Estimates for ideal, clean interfaces

Formula	Method	Remark	Work of separation [J/m2]
HfW2 (111) (Fd-3m)/LaCuOS (001) (P4/nmm) junction	ML-predicted r²SCAN+rVV10	this method failed a lab check: work of separation	3.74
C (111) (Fd-3m)/PbSe (100) (Fm-3m) junction	ML-predicted r²SCAN+rVV10	-	2.16
PdSb2 (100) (Pa-3)/Ga2Se3 (010) (Cc) junction	ML-predicted r²SCAN+rVV10	this method failed a lab check: work of separation	0.62
LaNi2 (110) (Fd-3m)/Dy2O3 (110) (Ia-3) junction	ML-predicted r²SCAN+rVV10	this method failed a lab check: work of separation	1.97